Estimated by a model fitted to DFT

1. α-quartz SiO2 in P3221, yttrium-on-silicon substitution complexed with interstitial fluorine: surrogate hybrid DFT (HSE06) (remark: shallow levels aren't counted) (+/0) thermodynamic transition level above the valence band edge 0.98 eV
2. monoclinic HfO2 in P21/c, silver-on-hafnium substitution complexed with interstitial copper: ML-hybrid DFT (HSE06) (remark: shallow levels aren't counted) (+/0) thermodynamic transition level above the valence band edge 0.98 eV
3. AlN, carbon-on-aluminum substitution complexed with a niobium-on-aluminum substitution: surrogate hybrid DFT (HSE06) (remark: shallow levels aren't counted) (2-/3-) thermodynamic transition level above the valence band edge 5.04 eV
4. cubic Y2O3, sodium-on-yttrium substitution complexed with interstitial hydrogen: estimated hybrid DFT (HSE06) (remark: shallow levels aren't counted) (0/-) thermodynamic transition level above the valence band edge 0.78 eV